cubic NaBr(110)/cubic BeSe(111)A interface, fit 3
functional: ML-r²SCAN+rVV10 with HSE06 band edges
valence offset (film less substrate): -2.19 eV

orthorhombic Ba₂ZnBi₂(110)/triclinic In₄Sn₃O₁₂(001) interface
functional: ML-r²SCAN+rVV10 with HSE06 band edges
valence offset (film less substrate): 3.59 eV

orthorhombic SrGa₂Te₄(010)/tetragonal Cu₂CdSnTe₄(101) interface
functional: ML-r²SCAN+rVV10 with HSE06 band edges
valence offset (film less substrate): -0.22 eV

Pn-3m Cu2O(110) on Pm-3m SrTiO3(110)
functional: ML-r²SCAN+rVV10 with HSE06 band edges
valence offset (film less substrate): 2.17 eV

Cmcm La3TaO7(110) on P-3m1 MgCl2(0001)
functional: ML-r²SCAN+rVV10 with HSE06 band edges
valence offset (film less substrate): 3.31 eV

tetragonal Cu₂ZnSiTe₄(001)/tetragonal LaOF(100) interface
functional: ML-r²SCAN+rVV10 with HSE06 band edges
valence offset (film less substrate): 2.64 eV

tetragonal MgGeP₂(110)/monoclinic GdNbO₄(110) interface
functional: ML-r²SCAN+rVV10 with HSE06 band edges
remark: 4f levels left out
valence offset (film less substrate): 2.68 eV

monoclinic TaON(100)/cubic Cu₃VSe₄(100) interface
functional: ML-r²SCAN+rVV10 with HSE06 band edges
valence offset (film less substrate): -1.99 eV

orthorhombic Zn₂SnO₄(001) [spinel (100)]/rhombohedral Ba₂BiSbO₆(101̄4) interface
functional: ML-r²SCAN+rVV10 with HSE06 band edges
valence offset (film less substrate): -1.16 eV

cubic C(111)/orthorhombic Cu₂CdGeS₄(110) interface
functional: ML-r²SCAN+rVV10 with HSE06 band edges
valence offset (film less substrate): -0.75 eV

cubic NaBr(110)/trigonal CaMg₂As₂(0001) interface
functional: ML-r²SCAN+rVV10 with HSE06 band edges
valence offset (film less substrate): -3.44 eV

monoclinic Li₃TaO₄(001)/tetragonal BaTiO₃(100) interface
functional: ML-r²SCAN+rVV10 with HSE06 band edges
valence offset (film less substrate): -0.60 eV

tetragonal HfO₂(001)/tetragonal InPS₄(100) interface
functional: ML-r²SCAN+rVV10 with HSE06 band edges
valence offset (film less substrate): -1.70 eV

cubic Dy₂O₃(110)/monoclinic ZrS₃(001) interface
functional: ML-r²SCAN+rVV10 with HSE06 band edges
remark: 4f levels left out
valence offset (film less substrate): 0.53 eV

P-4m2 InGaAs2(100) [zincblende (110)] on P-1 HfZrO4(110) [baddeleyite (110)]
functional: ML-r²SCAN+rVV10 with HSE06 band edges
valence offset (film less substrate): 3.07 eV

cubic PbTe(111)/tetragonal BaMoO₄(101) interface
functional: ML-r²SCAN+rVV10 with HSE06 band edges
valence offset (film less substrate): 3.65 eV